Neural-network predictions for possibly hypothetical materials.

compound; space group; theory; interband ε2 (5 eV)
Sc8Ge3Se4O; R-3m; ML-DFT-r2SCAN; 7.9
CrGaYb2O6; I4/m; ML-DFT-r2SCAN; 2.7
Mo2InSe4; R-3m; ML-DFT-r2SCAN; 12
In2Pt2FeMnLu2; P-4m2; ML-DFT-r2SCAN; 9
GaRh9Au2; P4/mmm; ML-DFT-r2SCAN; 4.9
SrCu3SiAg3Ge; Pm; ML-DFT-r2SCAN; 5.4
MgAs2Ni2; C2/m; ML-DFT-r2SCAN; 9
MgAlZn5; P4/mmm; ML-DFT-r2SCAN; 1.7
InGd3O; Pm-3m; ML-DFT-r2SCAN; 6.1
Mn7Te2As14Pt15; I4/m; ML-DFT-r2SCAN; 8.4
Zr2Cu2Mg; I4/mmm; ML-DFT-r2SCAN; 7.9
CuInLa2Si2; Pc; ML-DFT-r2SCAN; 9